These calculated values have been blurred a little, so none is exact

## tetragonal zirconium silicate (I41/amd, no. 141), complex formed by La substituting for Zr and a H interstitial
approximate HSE06 hybrid DFT results
binding energy (positive if they attract) (La_Zr(-1) + H_i(+1) → La_Zr–H_i(0)): 0.36 eV

## HfO2 (Pca21), La on Hf's site next to Sc on Hf's site
approximate HSE06 hybrid DFT results
binding energy (positive if they attract) (Fermi level at mid-gap): 0.08 eV